# ML estimates for known or invented materials (not first-principles results)

| crystal | space group | system | functional | result |
|---|---|---|---|---|
| monoclinic CdSbPTe | P2$_{1}$, #4 | at 300 K | ML-r²SCAN+rVV10 | lattice thermal conductivity κ$_{pure}$ of isotopically pure material 1.88 W/m·K |
| Li2Mo2As2S7 | P63/mmc | at 300 K | ML-DFT-r2SCAN | lattice thermal conductivity κ$_{pure}$ of isotopically pure material 7.1 W/m·K |
| hexagonal AlTa$_{7}$O$_{19}$ | P$\bar{6}$c2, #188 | - | ML-DFT-r2SCAN | average LTC at 300 K excluding isotope scattering, from r2SCAN Boltzmann transport calculations 2.03 W/m·K |
| triclinic Sr$_{2}$MoAs$_{3}$ | P$\bar{1}$, #2 | at 300 K | ML-DFT-r2SCAN | lattice thermal conductivity κ$_{pure}$ of isotopically pure material 2.07 W/m·K |
| tetragonal ordered Mg$_{0.2}$Hg$_{0.8}$Te | I$\bar{4}$m2, #119 | - | ML-DFT-r2SCAN | average LTC at 300 K excluding isotope scattering, from r2SCAN Boltzmann transport calculations 0.60 W/m·K |
| rhombohedral Au$_{3}$AlO$_{6}$ | R3, #146 | temperature: 300 | ML-DFT-r2SCAN | average LTC at 300 K excluding isotope scattering, from r2SCAN Boltzmann transport calculations 15.1 W/m·K |
| triclinic MoSi$_{4}$P$_{4}$ | P1, #1 | at 300 K | ML-DFT-r2SCAN | lattice thermal conductivity κ$_{pure}$ of isotopically pure material 40 W/m·K |
| monoclinic Li$_{3}$BS$_{3}$ | P2$_{1}$/c, #14 | at 300 K | ML-r²SCAN+rVV10 | lattice thermal conductivity κ$_{pure}$ of isotopically pure material 2.16 W/m·K |